Machine-learning estimates, not calculations

## BiF₃(010)/ScPO₄(100)
ML-predicted r²SCAN+rVV10 results
work per unit area to separate the interface into two free surfaces: 0.7 J/m2

## hexagonal C(0001)/Rh₂P(111)
ML-predicted r²SCAN+rVV10 results
work per unit area to separate the interface into two free surfaces: 0.6 J/m2

## Ni₃P(110)/Cu₆Sn₅(001)
ML-predicted r²SCAN+rVV10 results
work per unit area to separate the interface into two free surfaces: 2.2 J/m2

## PrPt₂(111)/Ru(101̄1)
ML-predicted r²SCAN+rVV10 results
work per unit area to separate the interface into two free surfaces: 4.2 J/m2

## Fd-3m HfMo2(111) on C2/m Pt3Si(110)
ML-predicted r²SCAN+rVV10 results
work per unit area to separate the interface into two free surfaces: 5.5 J/m2

## Cs(111)/V₂GaC(0001)
ML-predicted r²SCAN+rVV10 results
work per unit area to separate the interface into two free surfaces: 0.8 J/m2

## P21/m Pt6Si5(001) on P63/mmc Co(10-10)
ML-predicted r²SCAN+rVV10 results
work per unit area to separate the interface into two free surfaces: 4.3 J/m2

## La₂TiO₅(100)/V₂MoO₈(010)
ML-predicted r²SCAN+rVV10 results
work per unit area to separate the interface into two free surfaces: 2.2 J/m2

## TiSb₂(101)/ZnSe(110)
ML-predicted r²SCAN+rVV10 results
remark: this method failed a lab check: work of separation
work per unit area to separate the interface into two free surfaces: 0.7 J/m2

## ThTe(110)/Cu₃NbSe₄(110)
ML-predicted r²SCAN+rVV10 results
remark: this method failed a lab check: work of separation
work per unit area to separate the interface into two free surfaces: 1.2 J/m2

## HfGe₂(001)/AuZn(100)
ML-predicted r²SCAN+rVV10 results
work per unit area to separate the interface into two free surfaces: 2.2 J/m2

## SrPd₅(0001)/CoSn(202̄1)
ML-predicted r²SCAN+rVV10 results
work per unit area to separate the interface into two free surfaces: 3.3 J/m2